Estimated by a model fitted to DFT

With ML-predicted r²SCAN+rVV10, we obtain for hexagonal Tc (0001) grown on trigonal CaMg2N2 (0001) (remark: this method failed a lab check: work of separation) a work of separation of 2.01 J/m^2.
With ML-predicted r²SCAN+rVV10, we obtain for hexagonal TaB2 (0001) grown on hexagonal Zr5Ge3 (0001) a work of separation of 4.3 J/m^2.
With ML-predicted r²SCAN+rVV10, we obtain for Pnma ZrGe(010) on P4/mmm CuAu(101) a work of separation of 2.54 J/m^2.
With ML-predicted r²SCAN+rVV10, we obtain for Sb (0001) on a SrVO3 (110) substrate (remark: this method has passed no lab check, and failed one on pairs that react) a work of separation of 0.37 J/m^2.
Calculations on tetragonal Fe2B (001) grown on orthorhombic Sr3SiO (010) with ML-predicted r²SCAN+rVV10 (remark: this method failed a lab check: work of separation) yield a work of separation of 1.91 J/m^2.
Calculations on monoclinic CoGe (100) grown on trigonal AlAsO4 (01-12) with ML-predicted r²SCAN+rVV10 (remark: this method failed a lab check: work of separation) yield a work of separation of 1.34 J/m^2.
With ML-predicted r²SCAN+rVV10, we obtain for rhombohedral PtCoO2 (0001) grown on trigonal Ge2As2Te5 (0001) (remark: this method failed a lab check: work of separation) a work of separation of 3.08 J/m^2.
With ML-predicted r²SCAN+rVV10, we obtain for Ag (001) on a GaPO4 (01−12) substrate (remark: this method failed a lab check: a work of adhesion's change between two substrates) a work of separation of 0.54 J/m^2.
Calculations on tetragonal TiAlN2 (001) [rock salt (100)] grown on rhombohedral KYS2 (10-14) with ML-predicted r²SCAN+rVV10 (remark: this method failed a lab check: work of separation) yield a work of separation of 0.87 J/m^2.
Calculations on orthorhombic ScGe2 (021) grown on rhombohedral Ni3Se2 (01-12) with ML-predicted r²SCAN+rVV10 yield a work of separation of 1.94 J/m^2.
With ML-predicted r²SCAN+rVV10, we obtain for Cmcm NbB(010) on Pnma IrGe(001) a work of separation of 3.98 J/m^2.
With ML-predicted r²SCAN+rVV10, we obtain for hexagonal NiSb (10-11) grown on hexagonal ThNi2 (10-10) a work of separation of 3.11 J/m^2.